Provenance: each value below was estimated by a machine-learned model emulating the named method, and none was calculated or measured. Some random noise has been added.

Checked the ML-estimated r2SCAN segregation energy (best interface site versus semiconductor bulk, negative values favour pile-up) for the Co interstitial at an interface site in the ZrGe/Si(111) stack (remark: an idealized interface) and got -2.34 eV.
The bulk-to-interface segregation energy that ML-estimated r2SCAN assigns to Ge on the Si sublattice placed at the Sr-on-Si(110) interface (remark: an idealized interface) is -0.5 eV.
Turning to one vanadium atom in an interstitial position at the interface of Sc on Ge(001) (remark: an idealized interface), the ML-estimated r2SCAN segregation energy (minimum dopant energy over interface sites minus its energy within the semiconductor) amounts to about -1.8 eV.
According to ML-estimated r2SCAN, the segregation energy per atom (most stable interface position minus a position inside the semiconductor) for the Sn_Si substitutional defect at the interface of Ti5Si3 (Mn5Si3 type) on SiGe(001) (remark: an idealized interface) equals -0.5 eV.
The ML-estimated r2SCAN number for the bulk-to-interface transfer energy (dopant energy at the best interface site minus that in the semiconductor) of an interface between YGa2 and Si(111) containing one Pt atom in an interstitial position (remark: an idealized interface) is -1.46 eV.
Using ML-estimated r2SCAN, we find that the best-site segregation energy (interface minus semiconductor interior) for one C atom in place of a host Si atom sitting between the TiN film and the Si(110) surface (remark: an idealized interface) is -1.2 eV.
Note on Se at a site normally held by Si at the buried interface of ZrSi (FeB type)-covered Si(110) (remark: an idealized interface): interface segregation energy (lowest-energy interface site minus semiconductor bulk site) with ML-estimated r2SCAN is -2.5 eV.
System: the Ru/Ge(110) interface with the W_i defect (remark: an idealized interface); functional: ML-estimated r2SCAN; segregation energy (dopant energy at the best interface site minus that inside the semiconductor): -4.3 eV.
Property: interface segregation energy (referenced to the dopant inside the semiconductor, negative if the best interface site attracts it); system: the As-on-Si substitution at the junction of Ir and Si(110) (remark: an idealized interface); ML-estimated r2SCAN value: -0.69 eV.
For the C interstitial at the plane of contact between amorphous Nb0.9Ti0.1O2.45 and SiGe(001) (remark: an idealized interface; a learned potential made the glass), the segregation energy (dopant energy at the best interface site minus that inside the semiconductor) expected from ML-estimated r2SCAN is -2.0 eV.
